The numbers that follow are not calculations or measurements: all are machine-learned estimates of what the specified method would give. Some random noise has been added.

Going by estimated r2SCAN meta-GGA, the segregation energy (minimum dopant energy over interface sites minus its energy within the semiconductor) for substitutional As on the Si site at the interface that Si(111) forms with Pb (remark: an idealized interface) should be -0.74 eV.
The entry for an interface between Tl and Si(001) containing the Ru interstitial (remark: an idealized interface) records the estimated r2SCAN meta-GGA segregation energy (energy change on moving the dopant from inside the semiconductor to its most stable interface site) as -1.2 eV.
Our estimated HSE06 hybrid DFT estimate of the total binding energy (fully separated minus clustered, neutral charge states throughout) for a monovacancy with three Se and one B substituted in its first shell in Si (silicon) is 8.7 eV.
The entry for the S-on-Si substitution at the PtGa2/Si(111) interface (remark: an idealized interface) records the estimated r2SCAN meta-GGA minimum segregation energy (interface minus semiconductor interior, at the most favourable site) as -2.3 eV.
In the estimated HSE06 hybrid DFT description of interstitial Nb attached to the vacancy-dopant cluster Bi2V in diamond-cubic Ge, the interstitial trapping energy (energy before capture minus energy after, neutral charge states throughout) is about 2.0 eV.
Property: solute segregation energy (energy with the dopant at its preferred interface site less that with it in the semiconductor); system: a single Ga atom replacing Ge located at the Ge(110)/TaC boundary (remark: an idealized interface); estimated r2SCAN meta-GGA value: -0.5 eV.
Checked the estimated HSE06 hybrid DFT incremental interstitial binding energy for the Ta_i defect bound to the Bi4V complex in Si (remark: all defects neutral) and got 0.35 eV.
Checked the estimated HSE06 hybrid DFT complex binding energy (positive means attraction) for neutral defects for the complex formed by the O interstitial and Ta replacing Ge (O_i–Ta_Ge) in zinc-blende Si0.5Ge0.5 (ordered alloy) and got 1.9 eV.
For interstitial Nb bound to the vacancy-centred N4V cluster in diamond-cubic Ge (Fd3̄m, #227), the estimated HSE06 hybrid DFT trap binding energy (last interstitial only, all species neutral, positive if trapped) is 3.07 eV.
The estimated r2SCAN meta-GGA interface segregation energy (referenced to the dopant inside the semiconductor, negative if the best interface site attracts it) for a single vanadium interstitial at the Sn0.6Zn0.4O1.6/Si(001) interface (remark: an idealized interface; a learned potential made the glass) is -1.3 eV.
